Rough figures, taken from calculations and perturbed at random.

In the approximate r2SCAN+rVV10 with HSE06 band edges description of GaSe on MoSi2N4 (remark: this method failed a lab check: barrier for holes), the hole barrier from the lower sheet into the upper is about -0.19 eV.
The value we adopt for the approximate r2SCAN+rVV10 with HSE06 band edges hole barrier from the lower sheet into the upper of monolayer Cu₂WS₄ stacked on monolayer PbFI (remark: this method failed a lab check: barrier for holes) is about -1.18 eV.
Property: hole barrier from the lower sheet into the upper; system: monolayer PdS₂ stacked on monolayer BiTeI (remark: this method failed a lab check: barrier for holes); approximate r2SCAN+rVV10 with HSE06 band edges value: about -0.2 eV.
The entry for monolayer ZrSe₂ stacked on monolayer PtTeS (remark: this method failed a lab check: barrier for holes) records the approximate r2SCAN+rVV10 with HSE06 band edges hole barrier from the lower sheet into the upper as about -0.21 eV.
Turning to monolayer PtTeSe stacked on monolayer GaSe (remark: this method failed a lab check: barrier for holes), the approximate r2SCAN+rVV10 with HSE06 band edges hole barrier from the lower sheet into the upper amounts to -1.00 eV.
